Estimated by a model fitted to DFT

[ML-hybrid DFT (HSE06)] beta-trisilicon tetranitride, substitutional carbon impurity at the nitrogen site paired with a substitutional carbon impurity at the silicon site (remark: shallow levels aren't counted): transition level ε(-/0) measured from the VBM = 2.16 eV
[ML-hybrid DFT (HSE06)] wurtzite gallium mononitride in P63mc, substitutional cadmium impurity at the gallium site paired with a substitutional lutetium impurity at the gallium site (remark: shallow levels aren't counted): transition level ε(0/+) measured from the VBM = 0.01 eV
[ML-predicted hybrid DFT (HSE06)] diamond cubic elemental silicon, substitutional silver impurity paired with a lithium interstitial defect (remark: shallow levels aren't counted): transition level ε(0/+) measured from the VBM = 0.36 eV
[ML-estimated hybrid DFT (HSE06)] w-aluminium nitride, antisite aluminum on the nitrogen sublattice paired with a substitutional iron impurity at the aluminum site (remark: shallow levels aren't counted): transition level ε(2-/-) measured from the VBM = 4.86 eV
[surrogate hybrid DFT (HSE06)] α-aluminum(III) oxide, substitutional boron impurity at the aluminum site paired with a substitutional zirconium impurity at the aluminum site (remark: shallow levels aren't counted): transition level ε(-/0) measured from the VBM = 6.34 eV
[surrogate hybrid DFT (HSE06)] ferroelectric orthorhombic hafnium(IV) oxide, substitutional lutetium impurity at the hafnium site paired with a substitutional magnesium impurity at the hafnium site (remark: shallow levels aren't counted): transition level ε(-/0) measured from the VBM = 1.01 eV
[ML-hybrid DFT (HSE06)] beta-Ga2O3 in C2/m, As on Ga's site next to a vacancy of Ga (remark: shallow levels aren't counted): transition level ε(-/0) measured from the VBM = 1.54 eV
[estimated hybrid DFT (HSE06)] monoclinic ZrO2 in P21/c, Cu on Zr's site next to Mg on Zr's site (remark: shallow levels aren't counted): transition level ε(0/+) measured from the VBM = 0.55 eV
[surrogate hybrid DFT (HSE06)] 4H-SiC in P63mc, Fe on Si's site next to P on Si's site (remark: shallow levels aren't counted): transition level ε(-/0) measured from the VBM = 2.66 eV
[ML-estimated hybrid DFT (HSE06)] magnesium monoxide (MgO) in Fm-3m, substitutional sodium impurity at the magnesium site paired with a substitutional zirconium impurity at the magnesium site (remark: shallow levels aren't counted): transition level ε(0/+) measured from the VBM = 5.13 eV
[estimated hybrid DFT (HSE06)] alpha-quartz germanium(IV) oxide, substitutional selenium impurity at the oxygen site paired with a substitutional yttrium impurity at the germanium site (remark: shallow levels aren't counted): transition level ε(2+/3+) measured from the VBM = 1.25 eV
[ML-estimated hybrid DFT (HSE06)] rutile SnO2 in P42/mnm, Ca on Sn's site next to Na on Sn's site (remark: shallow levels aren't counted): transition level ε(0/+) measured from the VBM = 0.53 eV
[ML-estimated hybrid DFT (HSE06)] rhombohedral lanthanum aluminium oxide, substitutional calcium impurity at the lanthanum site paired with a lithium interstitial defect (remark: shallow levels aren't counted): transition level ε(+/2+) measured from the VBM = 0.03 eV
[ML-estimated hybrid DFT (HSE06)] indium gallium zinc oxide (InGaZnO4) in P2/m, substitutional aluminum impurity at the gallium site paired with a substitutional calcium impurity at the indium site, atomically ordered alloy (remark: shallow levels aren't counted): transition level ε(0/+) measured from the VBM = 0.16 eV
[ML-predicted hybrid DFT (HSE06)] cubic scandium sesquioxide in Ia-3, substitutional indium impurity at the scandium site paired with a substitutional antimony impurity at the scandium site (remark: shallow levels aren't counted): transition level ε(2-/0) measured from the VBM = 5.06 eV
[ML-estimated hybrid DFT (HSE06)] zincblende gallium monoarsenide, substitutional oxygen impurity at the arsenic site paired with a substitutional oxygen impurity at the arsenic site (remark: shallow levels aren't counted): transition level ε(0/2+) measured from the VBM = 0.48 eV